According to ML-r²SCAN+rVV10 with HSE06 band edges, hexagonal BaNiO3 (10-10) covered by cubic ZrB12 (110) (remark: this method failed a lab check) has an electron Schottky barrier of 0.5 eV.